Formula  Symmetry  Functional  Net moment [μB/atom]
bismuth gallium selenide Bi3GaSe6  Cmc21  ML-DFT-r2SCAN  0.000
Ge2RuS6  P21/m  ML-DFT-r2SCAN  0.000
CaTi3Cu2SnO10  Pmc21  ML-DFT-r2SCAN  0.000
PbWO4 (lead tungstate)  P-1  ML-DFT-r2SCAN  0.000